formula, symmetry, system, method, remark, result
Ca1 In2 S4, "Fddd, #70", "sulfur-site vacancy (V_S), in the growth that favours it most", ML-r2SCAN with HSE06 band edges, further charges may be stable, formation energy with Fermi level in mid gap 1.32 eV
ordered MgSe₀.₅S₀.₅, "P3m1, #156", "hydrogen interstitial defect (Hᵢ), in the growth that favours it most", ML-r2SCAN with HSE06 band edges, further charges may be stable, formation energy with Fermi level in mid gap 1.91 eV
Mg1 O3 Si1, "P2₁/c, #14", interstitial oxygen (Oᵢ), "an ML model of the study of a defect (r2SCAN, against HSE06's band edges)", further charges may be stable, "defect's formation energy in mid-gap, under the growth that favours it 2.92 eV"
La1 S1 Se1, "Pnma, #62", "selenium-site vacancy (V_Se), in the growth that favours it most", ML-r2SCAN with HSE06 band edges, further charges may be stable, formation energy with Fermi level in mid gap 0.45 eV
ordered CuIn₀.₅Ga₀.₅TeSe, "C2, #5", "hydrogen interstitial defect (Hᵢ), in the growth that favours it most", ML-r2SCAN+rVV10 with HSE06 band edges, further charges may be stable, formation energy with Fermi level in mid gap 1.82 eV
ordered Hf₀.₂₅Zr₀.₇₅O₂, "P1, #1", sodium interstitial defect (Naᵢ), "an ML model of the study of a defect (r2SCAN, against HSE06's band edges)", further charges may be stable, "defect's formation energy in mid-gap, under the growth that favours it 2.04 eV"
In2 S8 Zn5, "I4̄m2, #119", tantalum substitutional on zinc (Ta_Zn), "an ML model of the study of a defect (r2SCAN, against HSE06's band edges)", further charges may be stable, "defect's formation energy in mid-gap, under the growth that favours it 1.92 eV"
Bi2 Ca1 Mg2, "P3̄m1, #164", "aluminum substitutional on magnesium (Al_Mg), in the growth that favours it most", ML-r2SCAN+rVV10 with HSE06 band edges, further charges may be stable, formation energy with Fermi level in mid gap 0.57 eV
Ba1 O1, "Fm3̄m, #225", "fluorine substitutional on oxygen (F_O), in the growth that favours it most", ML-r2SCAN with HSE06 band edges, further charges may be stable, formation energy with Fermi level in mid gap -1.43 eV
Na3VO3S, P21/m, "Mo on V's site, in the growth that favours it most", ML-r2SCAN with HSE06 band edges, further charges may be stable, formation energy with Fermi level in mid gap -0.07 eV
RbGe3Se3, Pnma, "Ba on Se's site, in the growth that favours it most", ML-r2SCAN+rVV10 with HSE06 band edges, further charges may be stable, formation energy with Fermi level in mid gap 2.72 eV
Ir1 Se4 W1, "Cm, #8", "selenium-on-tungsten antisite defect (Se_W), in the growth that favours it most", ML-r2SCAN+rVV10 with HSE06 band edges, further charges may be stable, formation energy with Fermi level in mid gap 2.58 eV